Estimates, from a fitted model

# ML-estimated coefficient of thermal conductivity [W/(m K)]; ML-estimated compression modulus [GPa]
In0.8Ga0.2Cu0.68Ag0.3Te2 [I-42d] 1.52 42
As3BaRu4 9.7 100
HgBi2Se4 [C2/m] 0.61 39
KSbTe2 0.80 24
Co2IrGa 30.2 230
Ba3In3SbGe2O14 1.66 100
Lu2Ge2S7 [C2/m] 2.12 52
ZrZnSb 16.5 90
TbHg3H6 2.31 37
As2CuO 3.02 49
MnRb8C3N2O6 0.99 27
Er2Ho2Sc2Si6Te21 0.77 31
Nd3EuNi5 9.1 68
Gd4Ti3O12 2.05 180
CeOSbS2 0.91 68
AgY(WS4)2 2.00 48